ScGa3N4 (Cm), (010) surface / ML-r²SCAN / ionisation energy: 5.1 eV
Sr9HfTi8Be6Pb3O37(100) surface (P21/c) / ML-r²SCAN / ionisation energy: 5.3 eV
CaOsH6(110) surface (P-43n) / ML-r²SCAN / ionisation energy: 5.1 eV
Cs4Ag2PbSn(001) surface (Pmmn) / ML-r²SCAN / ionisation energy: 1.6 eV
Ba2BeAs2 (Ibam), (010) surface / ML-r²SCAN / ionisation energy: 2.4 eV
Ba2Sr3BeZn3S9(101) surface (P1) / ML-r²SCAN / ionisation energy: 5.1 eV
SrMg2O3(100) surface (Pmmn) / ML-r2SCAN+rVV10 / ionisation energy: 4.3 eV
Mn2HfV2O6(210) surface (Pnma) / ML-r2SCAN+U+rVV10 / ionisation energy: 3.5 eV
KHoMo2O8(101) surface (Pbcn) / ML-r²SCAN (remark: 4f levels left out) / ionisation energy: 7.2 eV
BeSiO3(02-21) surface (R-3) / ML-r²SCAN / ionisation energy: 7.5 eV
BaRaPI(0001) surface (P-6m2) / ML-r²SCAN / ionisation energy: 4.5 eV
Fr2Sr2O3(011) surface (P21/c) / ML-r²SCAN / ionisation energy: 2.1 eV
chromium(III) tantalate (CrTaO4) (P42/n), (001) facet / ML-r2SCAN+U / ionisation energy: 6.2 eV
CsTeO2F(101) surface (P21/c) / ML-r2SCAN+rVV10 / ionisation energy: 5.7 eV
MgCdZn2O4(102) surface (I-42m) / ML-r²SCAN / ionisation energy: 5.8 eV
cerium tantalum nitride (CeTaN3) (Pm-3m), (111) facet / ML-r²SCAN / ionisation energy: 5.0 eV
Ca2MnSi2O7(100) surface (P-421m) / ML-r²SCAN / ionisation energy: 5.0 eV
Zn2HfO4 (Pbca), (001) surface / ML-r²SCAN / ionisation energy: 6.4 eV
LaZrSbO6(120) surface (Pna21) / ML-r²SCAN / ionisation energy: 6.0 eV
Sr2Sn2As3P(101) surface (C2) / ML-r2SCAN+rVV10 / ionisation energy: 4.4 eV
Li7O2(AsO4) (Pna21), (100) facet / ML-GGA-PBEsol / ionisation energy: 4.8 eV
BiCl4(001) surface (C2/m) / ML-r2SCAN+rVV10 / ionisation energy: 8.0 eV
dilithium tetrachlorocuprate(II) (Li2CuCl4) (C2/m), (201) facet / ML-r2SCAN+rVV10 / ionisation energy: 7.1 eV
MnS (P63/mmc), (10-10) surface / ML-r2SCAN+rVV10 / ionisation energy: 5.6 eV
MgPtW2O6(101) surface (P-1) / ML-r²SCAN / ionisation energy: 5.2 eV
Ra3CaSi2O8(310) surface (C2/c) / ML-r²SCAN / ionisation energy: 4.7 eV
BaSeF6·5H2O(001) surface (C2) / ML-r2SCAN+U+rVV10 / ionisation energy: 7.1 eV
Ba2Zr5N8(110) surface (Cm) / ML-r²SCAN / ionisation energy: 3.2 eV
Sr5In2Hf2O11F2(001) surface (I4/mmm) / ML-r²SCAN / ionisation energy: 4.4 eV
NaF3 (R-3m), (10-14) surface / ML-r²SCAN / ionisation energy: 8.8 eV
SrCuCrS3(130) surface (Cmcm) / ML-r²SCAN / ionisation energy: 4.2 eV
sodium chromium oxide (NaCrO2) (R-3m), (0001) facet / ML-r2SCAN+rVV10 / ionisation energy: 1.9 eV